Neural-network predictions for possibly hypothetical materials (not calculations)

Formula, Space group, Functional, Fröhlich polaron coupling constant for holes
Ca5OSe4, Immm, ML-r²SCAN+rVV10 and r²SCAN, 2.02
KBePO4 (potassium beryllium phosphate), Pna2_1, ML-DFT (r2SCAN), 8.9
AlAs4Ga3Ge5, R3m, ML-r²SCAN+rVV10 and r²SCAN, 0.078
Al2BaGa2S10SrZn2, Pna2_1, ML-DFT (r2SCAN), 3.7
InSbSe4Sn, P2_1, ML-r²SCAN+rVV10 and r²SCAN, 1.32
K2O2 (potassium peroxide), P-62m, ML-DFT (r2SCAN), 10.0
Ag2H4Li3O12P3, Pna2_1, ML-DFT (r2SCAN), 11.5
Al2SeSn, I-42d, ML-r²SCAN+rVV10 and r²SCAN, 0.315